Approximate values from a learned model (not simulated directly)

## BiAl0.75Ga0.25O3/NaSbO3 on PrScO3(001)
an ML model of a dielectric-dependent hybrid + spin-orbit coupling results
remark: this method failed a lab check
conduction band discontinuity ΔE_c (positive if higher in NaSbO₃): -1.13 eV

## Fr2LiYbF6 (P63/mcm)
ML-DFT (r2SCAN) results
conduction-band effective mass: 48 m0

## monoclinic CoRa₂Si₂O₇ (#15)
ML-r2SCAN+U results
hole effective mass: 18.1 m0

## RbTiVF6 (Imma)
ML-r2SCAN+U results
remark: without LO-TO splitting
top zone-centre optical mode: 560 1/cm

## tetragonal InMg₂CuTe₄ (#82)
ML-hybrid DFT (HSE06) results
high-frequency dielectric constant: 6.81

## amorphous Al₂O₃–SiO₂–P₂O₅ (27.8 mol% Al₂O₃, 49.6 mol% SiO₂, 22.6 mol% P₂O₅)
ML-r2SCAN with HSE06's shift results
remark: a learned potential made the glass; this method failed a lab check
predicted optical band gap E_g from the Tauc plot: 7.09 eV

## rhombohedral MgCu₂Se₂ (#166), neutral Se vacancy (V_Se), Se-rich regime
ML-DFT (r2SCAN) results
E_f: 2.74 eV

## triclinic Bi₂ScLa₃Sr₆O₁₅ (#1), neutral Sr vacancy (V_Sr), Sr-rich regime
ML-DFT (r2SCAN) results
E_f: 6.11 eV

## triclinic Be₄Ac₃LaO₁₀ (#1)
ML-DFT (r2SCAN) results
high-frequency dielectric constant: 4.09

## Si₀.₉Pr₀.₁O₁.₉₅ on a 4H-SiC substrate
ML-r2SCAN with hybrid band edges results
remark: a learned potential made the glass; this method failed a lab check; 4f levels left out
conduction band discontinuity (Si₀.₉Pr₀.₁O₁.₉₅ relative to 4H-SiC): 2.73 eV

## tetragonal As₃O₂S₃ (#139), neutral As vacancy (V_As), As-rich regime
ML-DFT (r2SCAN) results
E_f: 0.57 eV

## monoclinic Al₃Hf₂Si₂ (#12)
ML-DFT (r2SCAN) results
predicted band-gap energy: 0.00 eV